Output of a DFT surrogate for known or invented materials

Crystal & Symmetry & Theory & IP [eV] \\
\hline
Rb2Li2ThSe4(100) surface & C2/m, monoclinic & ML-r²SCAN & 3.99 \\